Output of a DFT surrogate for known or invented materials (not simulated directly).

[ML-r2SCAN+rVV10] Na3Ac2BiS6 (C2/m), (201) surface: ionisation energy = 4.9 eV
[ML-r2SCAN+rVV10] Lu2O3 (C2/m), (001) slab: ionisation energy = 6.4 eV
[ML-DFT-r2SCAN] Y2Ti2B3H3Se2O11 (I4/mmm), (103) slab: ionisation energy = 5.3 eV
[ML-r2SCAN+U] CaAcCrTiO6 (Pc), (010) surface: ionisation energy = 5.3 eV
[ML-DFT-r2SCAN] Na2Ba3Mg3Ca2B6N12 (R-3m), (01-12) slab: ionisation energy = 2.9 eV
[ML-r2SCAN+rVV10] Er7ZnCu7Hg2S17 (Pc), (010) surface (remark: 4f levels left out): ionisation energy = 5.2 eV
[ML-r2SCAN+rVV10] KDyCdSe3 (Cmcm), (110) surface (remark: 4f levels left out): ionisation energy = 4.8 eV
[ML-DFT-r2SCAN] Ba5Nb4O15 (P-3m1), (0001) surface: ionisation energy = 5.1 eV
[ML-r2SCAN+rVV10] ordered Sr0.75Ca0.25S (Cmmm), (201) slab: ionisation energy = 4.8 eV
[ML-DFT-r2SCAN] HBO2 (C2), (100) slab: ionisation energy = 8.2 eV
[ML-r2SCAN+rVV10] AlAs (P63mc), (10-10) surface: ionisation energy = 5.6 eV
[ML-DFT-r2SCAN] Sr4As2S (I-42d), (110) slab: ionisation energy = 3.4 eV